Compound & Symmetry & Case & Functional & Remark & Result \\
\hline
Ag$_6$VTaTe$_4$S$_4$ & Pmn2$_1$ & - & ML-r2SCAN+rVV10 & - & mean electron effective mass 3.7 electron masses \\
AgLaSrSe$_2$S & Cmcm & Mg$_\text{La}$ defect & ML-r2SCAN+rVV10 with HSE06 band edges & further charges may be stable & transition level above valence band (0/-1) 0.34 eV \\
ordered Hg$_{0.125}$Zn$_{0.875}$Se & F-43m & migration of the Zn vacancy, ion charge: 2, path: the easiest & ML-r2SCAN on a learned potential's paths & - & migration barrier 1.27 eV \\
TaNd$_3$As$_2$O$_{12}$ & C2/c & - & ML-DFT-r2SCAN & - & shear modulus 61 GPa \\
Pt$_3$Y$_8$Se$_4$S & R-3m & - & ML-DFT-r2SCAN & - & bulk modulus 79 GPa \\
largely disordered LuHf in contact with a-Al$_2$O$_3$ & - & - & ML-DFT-r2SCAN & a learned potential made the glass & unrelaxed work of separation 4.70 J/m² \\
P-4m2 AlInP2(112) [zincblende (110)] on Im-3 IrSb3(110) & - & - & ML-r2SCAN+rVV10 with HSE06 band edges & - & valence offset (film less substrate) -1.05 eV \\
Co$_3$MnP$_4$ & Pm & (010) face & ML-RPBE & - & adsorption energy of H by RPBE -0.26 eV \\
FeGaP$_2$Se$_6$ in bilayer form & - & - & ML-r2SCAN+rVV10 & this method failed a lab check & work of separation 0.262 J/m² \\
RaRbAsS$_4$ & P4/ncc & - & ML-r2SCAN+rVV10 & - & predicted band gap 2.09 eV \\
Mo$_3$SnFr$_9$O$_9$F$_{12}$ & P2$_1$/m & - & ML-DFT-r2SCAN & - & mean electron effective mass 9.7 electron masses \\
MoNbTa & I4mm & (101) face & ML-DFT-r2SCAN & - & work function 3.88 eV \\